Approximate values: calculated results with some random noise added.

Checked the approximate r²SCAN lowest energy found at a separation of 3.83 Å relative to the nearest-neighbor pair (charge state +2) for Mo on In's site next to N on O's site in bixbyite In2O3 (Ia-3) and got 1.12 eV.
For a system consisting of the Sn_Hf-Sc_Hf complex in monoclinic hafnium(IV) oxide, the approximate r²SCAN lowest energy found at a separation of 4.54 Å relative to the nearest-neighbor pair (charge state -1) is 0.13 eV.
Checked the approximate r²SCAN lowest energy found at a separation of 3.55 Å relative to the nearest-neighbor pair (charge state -1) for the Sr_Hf-F_O complex in hafnium zirconate (Pc, long-range-ordered alloy) and got 0.67 eV.
When the Ge_Ga-As_N complex in gallium mononitride is treated with approximate r²SCAN, the lowest energy found at a separation of 3.23 Å relative to the nearest-neighbor pair (charge state +1) is about 0.50 eV.
Approximate r²SCAN predicts the lowest energy found at a separation of 3.91 Å relative to the nearest-neighbor pair (charge state +1) for the O_N-Hf_Si complex in β-trisilicon tetranitride (P63/m) to be 0.77 eV.
The predicted lowest energy found at a separation of 5.45 Å relative to the nearest-neighbor pair (charge state -2) for the In_Si-Al_Si complex in elemental silicon, using approximate r²SCAN, is about -0.6 eV.
The approximate r²SCAN value of the lowest energy found at a separation of 3.74 Å relative to the nearest-neighbor pair (charge state +1) for the Sc_Ga-O_N complex in gallium mononitride is 0.07 eV.
For the lowest energy found at a separation of 3.73 Å relative to the nearest-neighbor pair (charge state +1) for the Sc_Ga-S_N complex in gallium mononitride, the approximate r²SCAN value is 0.07 eV.
For the N_C-B_C complex in diamond (carbon), approximate r²SCAN gives the lowest energy found at a separation of 2.95 Å relative to the nearest-neighbor pair (charge state 0) as about 1.29 eV.
Turning to the v_Ga-S_As complex in CuAu-I ordered InGaAs2 (P-4m2, long-range-ordered alloy), the approximate r²SCAN lowest energy found at a separation of 5.01 Å relative to the nearest-neighbor pair (charge state -2) amounts to 0.7 eV.
